{"formula": "SrPdAl4", "sg": "Cmcm", "xc": "ML-r²SCAN", "resistivity at 300 K [μΩ cm]": 19.8}
{"formula": "Zn3InGaN4", "sg": "P63mc", "xc": "ML-r²SCAN", "resistivity at 300 K [μΩ cm]": 42.5}
{"formula": "Ta4Al2Mg", "sg": "Pbam", "xc": "ML-r²SCAN", "resistivity at 300 K [μΩ cm]": 52}
{"formula": "Zr2Sb3Ir3Se3S2", "sg": "P21/m", "xc": "ML-PBEsol", "resistivity at 300 K [μΩ cm]": 90}
{"formula": "Ni2GaSn", "sg": "Pmn21", "xc": "ML-PBEsol with spin–orbit coupling", "resistivity at 300 K [μΩ cm]": 9.9}
{"formula": "Sc4W5C4N5", "sg": "I-4", "xc": "ML-r²SCAN", "resistivity at 300 K [μΩ cm]": 66}
{"formula": "Mg3Al", "sg": "Pm-3n", "xc": "ML-PBEsol with spin–orbit coupling", "resistivity at 300 K [μΩ cm]": 10.5}
{"formula": "Ga5Sn6Pd20Au9", "sg": "R-3m", "xc": "ML-r²SCAN", "resistivity at 300 K [μΩ cm]": 21.7}
{"formula": "Th5ZnAs3", "sg": "P63/mcm", "xc": "ML-PBEsol with spin–orbit coupling", "resistivity at 300 K [μΩ cm]": 66}
{"formula": "AlMo4N5", "sg": "P63mc", "xc": "ML-r²SCAN", "resistivity at 300 K [μΩ cm]": 58}
{"formula": "Hf4Os3Zn", "sg": "R-3m", "xc": "ML-PBEsol", "resistivity at 300 K [μΩ cm]": 19.2}
{"formula": "Mg4InGaSb4As6", "sg": "P-1", "xc": "ML-PBEsol", "resistivity at 300 K [μΩ cm]": 67}
{"formula": "ErPdSn", "sg": "P63/mmc", "xc": "ML-r²SCAN", "resistivity at 300 K [μΩ cm]": 28.5}
{"formula": "La2Pt", "sg": "Pnma", "xc": "ML-PBEsol with spin–orbit coupling", "resistivity at 300 K [μΩ cm]": 139}
{"formula": "Sr2Co2CP2", "sg": "C2/m", "xc": "ML-r²SCAN", "resistivity at 300 K [μΩ cm]": 48}
{"formula": "RbPd5Sb3", "sg": "Cmcm", "xc": "ML-r²SCAN", "resistivity at 300 K [μΩ cm]": 53}